# Output of a DFT surrogate for materials that may not exist (not calculations)

ML-r2SCAN run on orthorhombic GaZn₂PdRh (space group Cmcm) finished: universal elastic anisotropy (AU) = 1.45